Surrogate-model predictions

Calculations on the nearest-neighbour configuration of Fe occupying one Y site and Ge at a site normally held by Y in cubic Y2O3 (Ia-3) with ML-predicted HSE06 (remark: shallow levels aren't counted) yield a transition level above valence band (+3/+2) of 0.33 eV. Calculations on the Mn_Al-Si_Al pair in wurtzite AlN (P63mc) with ML-predicted HSE06 (remark: shallow levels aren't counted) yield a ε(+1/0) above the valence band maximum of 1.76 eV. With ML-estimated HSE06, we obtain for As on C's site next to interstitial K in diamond (remark: shallow levels aren't counted) a ε(+1/0) − E_V of 4.14 eV. Calculations on an iron atom at an interstitial site beside substitutional tungsten on the zinc sublattice in crystalline InGaZnO4, with Ga and Zn ordered in rows with ML-predicted HSE06 (remark: shallow levels aren't counted) yield a transition level above valence band (+1/0) of 2.87 eV. Calculations on interstitial Ni paired with substitutional Cl on the C site at nearest-neighbour distance in 4H-SiC with ML-predicted HSE06 (remark: shallow levels aren't counted) yield a 0/-1 ionization level above the VBM of 2.78 eV. With ML-estimated HSE06, we obtain for a nearest-neighbor pair of tantalum in place of one zirconium atom and tantalum in place of one zirconium atom in monoclinic ZrO2 (remark: shallow levels aren't counted) a transition level above valence band (0/-1) of 5.19 eV. Calculations on arsenic on the nitrogen site next to a C_Si substitution in beta-Si3N4 (P63/m) with ML-HSE06 (remark: shallow levels aren't counted) yield a ε(+3/+2) − E_V of 0.1 eV. With ML-predicted HSE06, we obtain for the As_Al-O_i complex in α-Al2O3 (remark: shallow levels aren't counted) a thermodynamic +2/0 level above the valence band of 2.73 eV.